Mg2Pt9Sc (P4/mmm, tetragonal)
functional: ML-DFT (r2SCAN)
cohesion energy calculated with SO coupling: 5.3 eV per atom